Estimates, from a fitted model

# ML-estimated band-gap energy [eV]; ML-estimated bulk modulus B [GPa]; ML-estimated thermal conductivity [W m⁻¹ K⁻¹]
CdCs2Ge3Te8, 1.1 15.1 0.488
BaIn2GeS6, 2.9 38.2 0.82
Cd2.4Mg0.6B2S6, 3.0 42.8 1.30
Zn0.92Mn0.08O, 3.3 142 12.3
Ba2O6PbW, 2.9 104 1.26
KNd2Ag3Te5, 1.2 36.8 0.61
La3Mo4C1.6O14.4F, 2.1 120 2.21
Er0.4Y1.6MnS4, 2.2 73 2.04
B0.98Ga0.02N, 5.9 246 130
Ca2O2Pb, 1.5 58 12.9
Zn0.993Ba0.007Se, 2.7 63 11.1
Mo0.77W0.23S0.28Se1.72, 1.6 49.9 18.2
CsH2BrO [Pm-3m], 5.8 13.6 0.80
Ba4Br2Ge3Se9, 2.0 27.9 0.59
Nd0.99Sm0.01H3O3 [P63/m], 5.5 65 2.37
Mg3N1.6C0.4, 2.4 122 7.1
AlMg2O4Rb, 6.0 95 3.50
Ag0.2Br0.8NO3, 2.7 14.5 1.18
AsHgKO4, 3.3 50.0 1.66
O5TeYb2Zn3, 2.7 109 3.37
InSe0.99S0.01, 1.3 31.8 6.6
GaTe0.04S0.96, 2.5 33.7 7.3
Hf3O12Sc4, 5.3 187 3.19
Y0.94La0.06CuO2, 3.6 122 5.01
Li0.19Zn0.81O, 3.5 124 16.3
Cd2.65Zn0.35HgSe4, 1.0 52 1.22
Ga0.7Hg0.1Sb0.9Se0.3, 0.71 44.6 1.54
Eu5GeBr6O4, 2.2 39.0 1.42
Na2TaCuSe4, 2.4 17.7 1.24
BiCl6NaRb2, 3.2 19.5 0.51
Ba3In2S0.36O5.64, 2.9 93 1.82
NaBeBO3 [P-6], 6.3 73 3.87